Values estimated by a neural network for possibly hypothetical materials (not calculations)

With ML-r²SCAN+rVV10, we obtain for rhombohedral F10 Ge1 Pd1 Pt1 in No. 148 a CBM effective mass of 8.7 m₀. Calculations on trigonal Dy1 O6 Pu1 Sr1 in No. 163 with ML-r²SCAN yield a CBM effective mass of 23.1 m₀. With ML-r²SCAN+U, we obtain for monoclinic P3 S12 V2 Zn1 in No. 5 a CBM effective mass of 9.7 m₀. With ML-r²SCAN+U, we obtain for GaNi2Bi3Pb2O12 in P21 a CBM effective mass of 0.73 m₀. With ML-r²SCAN, we obtain for tetragonal Al1 Na1 Se2 in No. 140 a CBM effective mass of 0.270 m₀. With ML-r²SCAN+U, we obtain for monoclinic Ir1 Mg2 O6 Sn1 in No. 12 a CBM effective mass of 8.3 m₀. With ML-r²SCAN+rVV10, we obtain for triclinic CuH₂C₁₀O₄F₁₂ in No. 2 a CBM effective mass of 23.2 m₀. Calculations on monoclinic Ca1 Mg5 S6 in No. 13 with ML-r²SCAN+rVV10 yield a CBM effective mass of 0.45 m₀. With ML-r²SCAN+rVV10, we obtain for triclinic AgP₃H₁₀C₉N₉ in No. 2 a CBM effective mass of 6.2 m₀. Calculations on triclinic K4 O5 Te1 in No. 2 with ML-r²SCAN yield a CBM effective mass of 0.54 m₀. With ML-r²SCAN, we obtain for orthorhombic Bi1 Nd1 O8 Sc2 in No. 65 a CBM effective mass of 0.74 m₀. Calculations on tetragonal Cl1 O4 Rh2 Yb1 in No. 123 with ML-r²SCAN yield a CBM effective mass of 30 m₀.